ML estimates for materials that may not exist

[ML-r²SCAN] beta-K2SO4-type rubidium tetrabromozincate: Debye temperature from the mean lattice vibrational frequency = 170 K
[ML-r²SCAN] Sc8MgMn31B40 (space group P4/m): Young's modulus E = 379 GPa
[ML-r2SCAN+rVV10 shifted to the HSE06 gap] S2Cl2 (space group P21/c): n at 589 nm = 2.1
[ML-r²SCAN] LaTi2F11 (space group #2): vibrational free energy at 600 K = -88 meV/atom
[ML-HSE06] (12-32)-oriented Ca3Y(BO3)3 surface (space group #148), from the bulk band edges: electron affinity = 0.4 eV
[ML-r²SCAN] Sr13Ir2 (space group #2): spontaneous magnetization = 0.01 T
[ML-r²SCAN] CaMn2C (space group #194): CIE 1976 lightness = 72
[ML-r²SCAN] SrPdNi (space group #71): ρλ figure of merit along the worst transport axis = 48 ×10⁻¹⁶ Ω m²